# A fitted model's guesses

Calculations on Ga(010) on LiTaO3(11−20) (lithium niobate structure) with ML-r²SCAN+rVV10 with HSE06 band edges yield an n-type Schottky barrier of 1.05 eV. With ML-r2SCAN, we obtain for non-crystalline Fe56B19Co17Cr8 (remark: a learned potential made the glass) a density (d) of 7.46 g/cc. With ML-r2SCAN, we obtain for the KBeAsO4(100) surface (Pna21) a specific surface energy of 0.61 J/m^2. Calculations on a pair of Sb_Zn and Zn_Sb antisite defects in NdZnSbAu (P4/nbm) (charge: 0) with ML-r2SCAN yield an antisite pair formation energy (nearby sites) of 1.76 eV. Calculations on Lu2NbCd4SbO12 (Cm) with ML-r2SCAN yield a shear modulus μ of 70 GPa. Calculations on YLaCuAl (F-43m) with ML-r2SCAN yield a B0 of 62 GPa. With ML-r²SCAN+rVV10 with HSE06 band edges, we obtain for P4/nmm NaMgAs (001)/Pnma Sr2Sn (100) a barrier height for holes going from NaMgAs to Sr2Sn of -1.40 eV. With ML-r2SCAN, we obtain for Sr3Ca2Mg4 (P-3m1) a shear modulus μ of 10.3 GPa.